- Sc8NiBi2 in Cmmm: ML-r²SCAN sound velocity v$_{T}$ (shear mode) 2.6 km s⁻¹
- NbO$_{20}$P$_{4}$V$_{3}$ in Pm, monoclinic: ML-r²SCAN+U sound velocity v$_{T}$ (shear mode) 3.6 km s⁻¹
- NbO$_{4}$Zr$_{6}$ in Cmcm, orthorhombic: ML-r²SCAN sound velocity v$_{T}$ (shear mode) 3.5 km s⁻¹
- GdHf$_{18}$O$_{3}$SeTiZr$_{10}$ in R3m, rhombohedral: ML-r²SCAN sound velocity v$_{T}$ (shear mode) 2.5 km s⁻¹
- AsMg$_{6}$Pd$_{5}$ in Immm, orthorhombic: ML-r²SCAN sound velocity v$_{T}$ (shear mode) 1.9 km s⁻¹
- Ag$_{3}$Ga$_{11}$Sb$_{9}$Zr$_{10}$ in P6$_{3}$/m, hexagonal: ML-r²SCAN+rVV10 sound velocity v$_{T}$ (shear mode) 2.7 km s⁻¹
- Ba$_{2}$F$_{2}$O$_{3}$S in Pbcn, orthorhombic: ML-r²SCAN sound velocity v$_{T}$ (shear mode) 2.2 km s⁻¹
- Zn3MgTcO6 in R3m: ML-r²SCAN sound velocity v$_{T}$ (shear mode) 3.2 km s⁻¹
- Co$_{2}$Sc$_{9}$Ti$_{3}$Zn$_{10}$ in Imm2, orthorhombic: ML-r²SCAN sound velocity v$_{T}$ (shear mode) 3.0 km s⁻¹
- Cr$_{4}$TcTi in P3, trigonal: ML-r²SCAN sound velocity v$_{T}$ (shear mode) 3.5 km s⁻¹
- InMg$_{2}$Sb$_{2}$ in P4/mbm, tetragonal: ML-r²SCAN+rVV10 sound velocity v$_{T}$ (shear mode) 1.5 km s⁻¹
- GeIrMg$_{2}$ in P6$_{3}$/mmc, hexagonal: ML-r²SCAN sound velocity v$_{T}$ (shear mode) 2.9 km s⁻¹
- Co$_{3}$InSr$_{4}$ in P4/mmm, tetragonal: ML-r²SCAN sound velocity v$_{T}$ (shear mode) 2.0 km s⁻¹
- Li$_{2}$Nb$_{3}$O$_{3}$ in I4/mmm, tetragonal: ML-r²SCAN sound velocity v$_{T}$ (shear mode) 3.9 km s⁻¹
- Pt$_{6}$TcV in Amm2, orthorhombic: ML-r²SCAN sound velocity v$_{T}$ (shear mode) 2.2 km s⁻¹
- N$_{4}$Ti$_{5}$ in I4/m, tetragonal: ML-r²SCAN sound velocity v$_{T}$ (shear mode) 5.2 km s⁻¹
- Hf$_{6}$In$_{2}$SnV$_{6}$Zn in R3m, rhombohedral: ML-r²SCAN sound velocity v$_{T}$ (shear mode) 2.3 km s⁻¹
- Al$_{3}$Ge$_{2}$PdY$_{3}$ in P$\bar{6}$2m, hexagonal: ML-r²SCAN sound velocity v$_{T}$ (shear mode) 3.3 km s⁻¹
- AuCa$_{2}$CuO$_{4}$ in P4/mmm, tetragonal: ML-r²SCAN sound velocity v$_{T}$ (shear mode) 2.5 km s⁻¹
- AsBa$_{2}$GeIn in P2$_{1}$/m, monoclinic: ML-r²SCAN+rVV10 sound velocity v$_{T}$ (shear mode) 1.7 km s⁻¹
- Mn$_{2}$RhS$_{6}$ in C2/m, monoclinic: ML-r²SCAN sound velocity v$_{T}$ (shear mode) 2.2 km s⁻¹
- Ba$_{4}$Bi$_{2}$O$_{7}$ in Cmce, orthorhombic: ML-r²SCAN+U sound velocity v$_{T}$ (shear mode) 2.0 km s⁻¹
- Al$_{3}$PbPt$_{2}$Sm$_{3}$Y$_{2}$ in R3m, rhombohedral: ML-r²SCAN sound velocity v$_{T}$ (shear mode) 2.1 km s⁻¹
- Ge$_{3}$In$_{2}$Sb$_{2}$ in R$\bar{3}$m, rhombohedral: ML-r²SCAN+rVV10 sound velocity v$_{T}$ (shear mode) 2.0 km s⁻¹